At the ML-DFT (r2SCAN) level, amorphous La49As35Mg16 oxide (remark: a learned potential made the glass) shows an estimated E_g (with band tails) of 3.92 eV.
At the ML-DFT (r2SCAN) level, Si0.71Al0.24Sr0.05OxNy glass (N/(N+O) = 0.33) (remark: a learned potential made the glass) shows an estimated E_g (with band tails) of 3.66 eV.
According to ML-hybrid DFT (HSE06), As15S64Si21 glass (remark: a learned potential made the glass) has an estimated band gap excluding tail states of 3.33 eV.
At the ML-hybrid DFT (HSE06) level, amorphous Si62Sc38 oxynitride with 6% N (remark: a learned potential made the glass) shows an estimated E_g (with band tails) of 4.93 eV.
At the ML-DFT (r2SCAN) level, SiO2-Al2O3-Ta2O5-Sc2O3 glass (15.9 mol% Al2O3, 13.1 mol% Ta2O5 and 9 mol% Sc2O3, balance SiO2) (remark: a learned potential made the glass) shows an estimated E_g (with band tails) of 3.99 eV.
According to ML-hybrid DFT (HSE06), Si0.77Al0.12La0.11O1.885 glass (remark: a learned potential made the glass) has an estimated E_g (with band tails) of 5.80 eV.
According to ML-hybrid DFT (HSE06), Al2O3-SiO2-Y2O3 glass (40.2 mol% Al2O3 and 17.3 mol% Y2O3, balance SiO2) (remark: a learned potential made the glass) has an estimated E_g (with band tails) of 5.54 eV.
At the ML-r²SCAN+D3 level, S71Sb13Si16 glass (remark: a learned potential made the glass) shows an estimated band gap excluding tail states of 2.19 eV.
At the ML-r²SCAN+D3 level, amorphous As35Ga7S58 (remark: a learned potential made the glass) shows an estimated band gap excluding tail states of 1.90 eV.
According to ML-r²SCAN+D3, As15Si13Te72 glass (remark: a learned potential made the glass) has an estimated band gap excluding tail states of 1.06 eV.
According to ML-hybrid DFT (HSE06), Al2O3-doped GeO2 glass (17.6 mol% Al2O3) (remark: a learned potential made the glass) has an estimated E_g (with band tails) of 4.71 eV.
At the ML-hybrid DFT (HSE06) level, Al2O3-La2O3-SiO2 glass (32.1 mol% La2O3 and 16.5 mol% SiO2, balance Al2O3) (remark: a learned potential made the glass) shows an estimated E_g (with band tails) of 5.33 eV.
According to ML-hybrid DFT (HSE06), Si0.85Y0.15OxNy glass (N/(N+O) = 0.09) (remark: a learned potential made the glass) has an estimated E_g (with band tails) of 5.11 eV.
At the ML-DFT (r2SCAN) level, Si0.82Ta0.18O2.09 glass (remark: a learned potential made the glass) shows an estimated E_g (with band tails) of 4.38 eV.
At the ML-r²SCAN+D3 level, Ge4S82Se14 glass (remark: a learned potential made the glass) shows an estimated band gap excluding tail states of 2.36 eV.
According to ML-DFT (r2SCAN), amorphous Si69Al27Y4 oxide (remark: a learned potential made the glass) has an estimated E_g (with band tails) of 4.77 eV.
At the ML-hybrid DFT (HSE06) level, Ga14Ge25Se61 glass (remark: a learned potential made the glass) shows an estimated band gap excluding tail states of 2.21 eV.
At the ML-hybrid DFT (HSE06) level, As3Ge28S34Se35 glass (remark: a learned potential made the glass) shows an estimated band gap excluding tail states of 2.65 eV.
At the ML-r²SCAN+D3 level, amorphous Si18Ge31Ga6Te45 (remark: a learned potential made the glass) shows an estimated band gap excluding tail states of 1.12 eV.
At the ML-hybrid DFT (HSE06) level, As43Te57 glass (remark: a learned potential made the glass) shows an estimated band gap excluding tail states of 1.31 eV.
At the ML-hybrid DFT (HSE06) level, Si0.88Sc0.07Ta0.05OxNy glass (N/(N+O) = 0.18) (remark: a learned potential made the glass) shows an estimated E_g (with band tails) of 4.32 eV.
According to ML-DFT (r2SCAN), MgO-Al2O3-La2O3-SiO2 glass (25.2 mol% Al2O3, 3.9 mol% La2O3 and 3.9 mol% SiO2, balance MgO) (remark: a learned potential made the glass) has an estimated E_g (with band tails) of 3.74 eV.
According to ML-DFT (r2SCAN), Y0.42Si0.28Sc0.25Mg0.05OxNy glass (N/(N+O) = 0.11) (remark: a learned potential made the glass) has an estimated E_g (with band tails) of 3.63 eV.
According to ML-r²SCAN+D3, Ge29Se55Si16 glass (remark: a learned potential made the glass) has an estimated band gap excluding tail states of 1.75 eV.